Estimates, from a fitted model

For each compound: ML-estimated average atomic volume [Å³ per atom]; ML-estimated nanoindentation hardness [GPa]; ML-estimated Young modulus [GPa]; ML-estimated linear thermal expansion coefficient [×10⁻⁶ K⁻¹]; ML-estimated thermal conductivity λ [W/mK]
Cu7GeSe5Br: 19.36 2.0 58 14 0.88
KN₈ (P6₂22): 14.86 1.1 25.1 37 2.41
Zn2CuSb3As5O20: 13.49 5.9 81 9 2.66
TaTeO6C2Cl5: 20.6 1.8 23.1 22 1.30
C₆CoH₆O₆S: 10.47 1.9 25.4 24 1.87
RbDyC₂O₆: 13.83 3.5 63 19 1.57
CdKAsO₄: 15.42 2.5 59 15 2.30
Rb₂Ge₃: 32.4 1.9 28.8 27 0.99
CoEu₂BaS₅: 22.8 2.7 73 14 1.24
ZrSr₂H₈NOF₅: 10.61 2.1 51 21 1.03
Ni₃Na₄Cs₂H₁₂O₂₄: 11.70 1.9 34.3 26 1.45
Ba2Ir3WO11: 13.52 7.6 132 9 2.46
ErAuF: 17.71 4.1 103 16 15.9
LiSbCd: 24.1 2.1 59 19 3.12
Ba9Nb0.8Zr1.2N12: 20.9 4.2 72 14 1.54
ClRuMn (F4̄3m): 17.80 3.1 76 15 7.6
KY3Zr2O8F2 (C2/c): 13.79 9 173 10 2.06
ZnCaGe: 21.5 3.3 92 17 3.16
Ni₂BiBV₂O₁₀: 11.44 6.9 130 9 2.25
BiLiEu: 28.3 1.8 56 21 2.11
LaP₈Pd₃: 17.40 7.6 152 10 5.9
CrLaSiO₅: 11.78 11 197 7.8 3.96
CoAlSrSi₂O₉: 13.23 9 109 6.7 2.58
Sr₂Nb₂CoO₈: 12.88 7.9 155 10 1.61
Lu3AsO3: 16.37 9 151 10 2.37
Li4Sr2Mg(SiN3)2: 11.64 8.0 159 12 2.84
AsBrF₆O₇: 15.18 1.2 17.0 33 1.28
CsCa₀.₉₈Gd₀.₀₂Br₁.₈I₁.₂: 40.3 0.50 19.3 33 0.61
Co₂Ag₂Si₃H₄Se₁₂: 21.4 2.4 35.3 13 0.87
Al₁₁Mg₂: 17.80 1.3 76 21 122
FeCuI4O12: 14.39 3.3 56 18 1.66
SnLa₄Ge₄S₁₅: 24.3 2.6 57 11 0.94